Machine-learning estimates, not calculations

We ran ML-r²SCAN+rVV10 on a Bi$_2$Te$_2$Se(0001)/AgScO$_2$(0001) junction and found that its work of interfacial separation is 1 J m⁻².
When an Ir(100)/β-Co(100) junction is calculated with ML-r²SCAN+rVV10, the work of interfacial separation is 5.2 J m⁻².
When a Rh(110)/ThP(100) junction is calculated with ML-r²SCAN+rVV10, the work of interfacial separation is 3.6 J m⁻².
We ran ML-r²SCAN+rVV10 on a Ni$_2$Ge(101)/In(101) junction and found that its work of interfacial separation is 2.1 J m⁻².
We ran ML-r²SCAN+rVV10 on a ZrSiS(001)/Pd$_3$P$_2$S$_8$(0001) junction (remark: this method failed a lab check: work of separation) and found that its work of interfacial separation is 0.2 J m⁻².
When a NdMg$_2$(100)/RuO$_2$(110) junction is calculated with ML-r²SCAN+rVV10, the work of interfacial separation is 4.8 J m⁻².
When an ErMg(100)/ZnCN$_2$(110) junction is calculated with ML-r²SCAN+rVV10 (remark: this method failed a lab check: work of separation), the work of interfacial separation is 1.9 J m⁻².
When Cmcm ScSi(111) on R-3m MoB2(10-11) is calculated with ML-r²SCAN+rVV10, the work of interfacial separation is 3.2 J m⁻².
When a MoB(001)/Ta(100) junction is calculated with ML-r²SCAN+rVV10, the work of interfacial separation is 5.1 J m⁻².
When a film of Ce(111) on Hf-terminated SrHfO$_3$(101) is calculated with ML-r²SCAN+rVV10 (remark: this method failed a lab check: a work of adhesion's change between two substrates), the work of separation (WoS) is 1.8 J m⁻².
When a Ta$_2$C(01-11)/Cu(100) junction is calculated with ML-r²SCAN+rVV10, the work of interfacial separation is 3.5 J m⁻².
When a ScPt(110)/CrI$_3$(0001) junction is calculated with ML-r²SCAN+rVV10 (remark: this method failed a lab check: work of separation), the work of interfacial separation is 0.8 J m⁻².
When P-3m1 HfSe2(0001) on P4/mbm RbAlF4(100) is calculated with ML-r²SCAN+rVV10, the work of interfacial separation is 0.2 J m⁻².
When a LaH$_2$(111)/SrIn$_2$P$_2$(0001) junction is calculated with ML-r²SCAN+rVV10 (remark: this method failed a lab check: work of separation), the work of interfacial separation is 2.4 J m⁻².
We ran ML-r²SCAN+rVV10 on a NiB(010)/Se(10-10) junction (remark: this method failed a lab check: work of separation) and found that its work of interfacial separation is 1.1 J m⁻².
When a tetragonal MoO$_2$(101)/CuAlSe$_2$(103) junction is calculated with ML-r²SCAN+rVV10 (remark: this method failed a lab check: work of separation), the work of interfacial separation is 1.6 J m⁻².
We ran ML-r²SCAN+rVV10 on a film of Tl(0001) on LaInO$_3$(010) (remark: this method failed a lab check: a work of adhesion's change between two substrates) and found that its work of separation (WoS) is 1.7 J m⁻².
When a hexagonal YSi$_2$(10-11)/Ir$_3$Si$_4$(100) junction is calculated with ML-r²SCAN+rVV10, the work of interfacial separation is 2.3 J m⁻².
When Fd-3m SrPd2(110) on Fd-3m ZnAl2O4(110) is calculated with ML-r²SCAN+rVV10 (remark: this method failed a lab check: work of separation), the work of interfacial separation is 1.9 J m⁻².
We ran ML-r²SCAN+rVV10 on a Fe$_3$O$_4$(110)/AgCuS(110) junction (remark: this method failed a lab check: work of separation) and found that its work of interfacial separation is 0.9 J m⁻².
When a Bi$_2$GeO$_5$(100)/Cu$_3$TaSe$_4$(100) junction is calculated with ML-r²SCAN+rVV10, the work of interfacial separation is 0.5 J m⁻².
When a film of Al(001) on Ta$_2$C(01−11) is calculated with ML-r²SCAN+rVV10 (remark: this method has passed no lab check, and failed one on pairs that react), the work of separation (WoS) is 3.1 J m⁻².
When a Ca$_3$VN$_3$(100)/RbAlF$_4$(001) junction is calculated with ML-r²SCAN+rVV10, the work of interfacial separation is 0.4 J m⁻².
When a Li(100)/Na$_2$Se(111) junction is calculated with ML-r²SCAN+rVV10 (remark: this method failed a lab check: work of separation), the work of interfacial separation is 0.4 J m⁻².